{"formula": "K₃YTe₃(100) slab", "sg": "No. 198", "case": "from the bulk band edges", "xc": "ML-HSE", "ionization energy [eV]": 4.40}
{"formula": "Mn6Fe3Sb4Te12As2", "sg": "Fd-3m", "case": "(311) surface, from the bulk band edges", "xc": "ML-r2SCAN+rVV10", "ionization energy [eV]": 4.88}
{"formula": "MgIn₂GeO₆(0001) slab", "sg": "No. 146", "case": "from the bulk band edges", "xc": "ML-HSE", "ionization energy [eV]": 6.93}
{"formula": "LiPaCSe(0001) slab", "sg": "No. 166", "case": "from the bulk band edges", "xc": "ML-r²SCAN", "ionization energy [eV]": 3.23}
{"formula": "Ba₂La₂HgW₂O₁₂(0001) slab", "sg": "No. 148", "case": "from the bulk band edges", "xc": "ML-r²SCAN", "ionization energy [eV]": 4.98}
{"formula": "Li5Fe7O12", "sg": "C2", "case": "(10-2) surface, from the bulk band edges", "xc": "ML-r²SCAN", "ionization energy [eV]": 4.21}
{"formula": "GeSb₄Te₆S(112̄0) slab", "sg": "No. 164", "case": "from the bulk band edges", "xc": "ML-r2SCAN+rVV10", "ionization energy [eV]": 4.55}
{"formula": "RbKPbO₃(311̄) slab", "sg": "No. 15", "case": "from the bulk band edges", "xc": "ML-HSE", "ionization energy [eV]": 5.70}
{"formula": "Ca₂₄Mg₇ZnO₃₂(001) slab", "sg": "No. 69", "case": "from the bulk band edges", "xc": "ML-HSE", "ionization energy [eV]": 5.05}
{"formula": "GaScWO₆(101̄1) slab", "sg": "No. 163", "case": "from the bulk band edges", "xc": "ML-HSE", "ionization energy [eV]": 8.62}
{"formula": "Ca₂V₃O₈(311̄) slab", "sg": "No. 12", "case": "from the bulk band edges", "xc": "ML-HSE", "ionization energy [eV]": 6.13}
{"formula": "RbVO₃(210) slab", "sg": "No. 57", "case": "from the bulk band edges", "xc": "ML-HSE", "ionization energy [eV]": 8.49}